According to ML-HSE06 hybrid DFT, monoclinic AlGa₂BiO₆ (C2/c) has a predicted energy gap of 4.1 eV.
According to ML-HSE06 hybrid DFT, monoclinic N₈H₅F (P2₁) has a predicted energy gap of 5.7 eV.
According to ML-G0W0 with spin-orbit coupling, Li4BiInO6 (P2/c) has a predicted energy gap of 3.7 eV.
At the ML-G0W0 with spin-orbit coupling level, trigonal Au₂HgCaS₃ (P3̄m1) shows a predicted energy gap of 2.1 eV.
According to ML-HSE06 hybrid DFT, tetragonal ordered Hg₀.₅Cd₀.₅BeTe₂ (I4̄) has a predicted energy gap of 2.1 eV.
According to ML-HSE06 hybrid DFT, hexagonal SnAg₂F₆ (P6₃/mmc) has a predicted energy gap of 3.5 eV.
According to ML-HSE06 hybrid DFT, cubic ordered Mg₀.₅Cd₀.₅Cr₂O₄ (F4̄3m) has a predicted energy gap of 4.2 eV.
At the ML-HSE06 hybrid DFT level, monoclinic NiO₃H₂ (C2/c) shows a predicted energy gap of 2.8 eV.
At the ML-HSE06 hybrid DFT level, tetragonal Hf₂Ca₃O₇ (I4/mmm) shows a predicted energy gap of 5.0 eV.
According to ML-GW (G0W0 from r2SCAN), monoclinic Y₃Gd₃Sb₈O₂₄ (C2/c) has a predicted energy gap of 3.9 eV.
At the ML-HSE06 hybrid DFT level, tetragonal AgNi₂Sb₄O₁₁ (I4/mmm) shows a predicted energy gap of 0.0 eV.
According to ML-HSE06 hybrid DFT, tetragonal Ni₆GaMn₃Sb₂O₁₂ (I4̄2m) has a predicted energy gap of 1.7 eV.